{"compound": "LaNbO6Ti", "space_group": "P3", "system": "(02-21) surface plane, from the bulk band edges", "method": "ML-r²SCAN+U", "VBM depth below vacuum [eV]": 7.38}
{"compound": "Bi2OSe2", "space_group": "P4/nmm", "system": "(101) surface plane, from the bulk band edges", "method": "ML-r²SCAN+rVV10", "VBM depth below vacuum [eV]": 5.15}
{"compound": "ZnWO4", "space_group": "P2/c", "system": "(010) surface, from the bulk band edges", "method": "ML-r²SCAN", "VBM depth below vacuum [eV]": 7.41}
{"compound": "Li2O7Se2", "space_group": "Pnma", "system": "(011) surface plane, from the bulk band edges", "method": "ML-HSE", "VBM depth below vacuum [eV]": 9.59}
{"compound": "Y2ZrO5", "space_group": "Pnma", "system": "(110) surface, from the bulk band edges", "method": "ML-HSE", "VBM depth below vacuum [eV]": 6.83}
{"compound": "holmium(III) oxide (Ho2O3)", "space_group": "C2/m", "system": "(010) surface plane, from the bulk band edges", "method": "ML-r²SCAN", "remark": "4f levels left out", "VBM depth below vacuum [eV]": 4.97}
{"compound": "AlSiO4·2H2O", "space_group": "P21/c", "system": "(110) surface plane, from the bulk band edges", "method": "ML-r²SCAN", "VBM depth below vacuum [eV]": 7.56}
{"compound": "Ga4O20Ti7", "space_group": "C2/m", "system": "(131) surface plane, from the bulk band edges", "method": "ML-r²SCAN", "VBM depth below vacuum [eV]": 7.37}
{"compound": "CsGdCr2O8", "space_group": "P-3m1", "system": "(0001) surface, from the bulk band edges", "method": "ML-HSE", "VBM depth below vacuum [eV]": 6.99}
{"compound": "Mg2P2Zn", "space_group": "I-42d", "system": "(110) surface plane, from the bulk band edges", "method": "ML-HSE", "VBM depth below vacuum [eV]": 5.06}
{"compound": "CsSe3TmZn", "space_group": "Cmcm", "system": "(010) surface plane, from the bulk band edges", "method": "ML-HSE", "remark": "4f levels left out", "VBM depth below vacuum [eV]": 3.28}
{"compound": "LiVS2", "space_group": "P31m", "system": "(2-1-12) surface, from the bulk band edges", "method": "ML-r²SCAN", "VBM depth below vacuum [eV]": 4.75}
{"compound": "HgRb2Se2", "space_group": "C2/m", "system": "(10-1) surface plane, from the bulk band edges", "method": "ML-HSE", "VBM depth below vacuum [eV]": 4.71}
{"compound": "F8PdZn2", "space_group": "C2/m", "system": "(11-1) surface plane, from the bulk band edges", "method": "ML-HSE", "VBM depth below vacuum [eV]": 10.76}
{"compound": "bismuth octaborate (Bi2B8O15)", "space_group": "P-1", "system": "(001) surface plane, from the bulk band edges", "method": "ML-r²SCAN", "VBM depth below vacuum [eV]": 6.07}
{"compound": "F4H3NO", "space_group": "P1", "system": "(01-2) surface plane, from the bulk band edges", "method": "ML-r²SCAN+rVV10", "VBM depth below vacuum [eV]": 8.70}
{"compound": "Ca2GeTe4", "space_group": "P21/m", "system": "(10-1) surface plane, from the bulk band edges", "method": "ML-HSE", "VBM depth below vacuum [eV]": 4.57}
{"compound": "Gd2OSeF2", "space_group": "R-3m", "system": "(10-17) surface, from the bulk band edges", "method": "ML-HSE", "VBM depth below vacuum [eV]": 5.92}
{"compound": "lithium hexafluoroarsenate (LiAsF6)", "space_group": "Fm-3m", "system": "(110) surface plane, from the bulk band edges", "method": "ML-r²SCAN", "VBM depth below vacuum [eV]": 10.98}
{"compound": "Ba2GeTe4", "space_group": "P21/m", "system": "(001) surface plane, from the bulk band edges", "method": "ML-r²SCAN+rVV10", "VBM depth below vacuum [eV]": 3.82}
{"compound": "CuSiF6", "space_group": "P-1", "system": "(10-1) surface, from the bulk band edges", "method": "ML-r²SCAN", "VBM depth below vacuum [eV]": 8.43}
{"compound": "As31Mg8SbSi16Zn8", "space_group": "P1", "system": "(1-10) surface plane, from the bulk band edges", "method": "ML-HSE", "VBM depth below vacuum [eV]": 5.37}
{"compound": "S5Se3Zn8", "space_group": "I-43m", "system": "(110) surface plane, from the bulk band edges", "method": "ML-HSE", "VBM depth below vacuum [eV]": 6.56}
{"compound": "InVO4", "space_group": "C2/m", "system": "(100) surface, from the bulk band edges", "method": "ML-HSE", "VBM depth below vacuum [eV]": 9.74}
{"compound": "RuWO4N", "space_group": "C2/c", "system": "(111) surface, from the bulk band edges", "method": "ML-HSE", "VBM depth below vacuum [eV]": 6.31}
{"compound": "Br5Tl3Zn", "space_group": "I4/mcm", "system": "(100) surface plane, from the bulk band edges", "method": "ML-r²SCAN+rVV10", "VBM depth below vacuum [eV]": 6.16}
{"compound": "CaCsInS3", "space_group": "Pnma", "system": "(100) surface plane, from the bulk band edges", "method": "ML-r²SCAN", "VBM depth below vacuum [eV]": 4.60}
{"compound": "barium orthostannate (Ba2SnO4)", "space_group": "I4/mmm", "system": "(110) surface plane, from the bulk band edges", "method": "ML-r²SCAN", "VBM depth below vacuum [eV]": 5.88}
{"compound": "Sb2SiZn", "space_group": "I-42d", "system": "(001) surface plane, from the bulk band edges", "method": "ML-r²SCAN+rVV10", "VBM depth below vacuum [eV]": 4.81}
{"compound": "FrSr3TaO6", "space_group": "R-3c", "system": "(11-20) surface, from the bulk band edges", "method": "ML-r²SCAN", "VBM depth below vacuum [eV]": 3.48}
{"compound": "AgScTe2", "space_group": "P-3m1", "system": "(0001) surface plane, from the bulk band edges", "method": "ML-HSE", "VBM depth below vacuum [eV]": 4.26}
{"compound": "Ag6Ge2Mg2S11Zr", "space_group": "R-3", "system": "(01-12) surface plane, from the bulk band edges", "method": "ML-HSE", "VBM depth below vacuum [eV]": 6.41}